Machine-learning estimates, not calculations

GaAs(111)B [F-43m] covered by Cd(0001) [P6_3/mmc] was studied in ML-predicted r²SCAN+rVV10 (remark: this method failed a lab check: work of separation), where its work per unit area to separate the interface into two free surfaces equals 1.14 J/m2.

Within ML-predicted r²SCAN+rVV10, P4/mmm BaNb4O6(100) on P4/nmm ThOSe(001) (remark: this method failed a lab check: work of separation) is found to have a work per unit area to separate the interface into two free surfaces of 1.17 J/m2.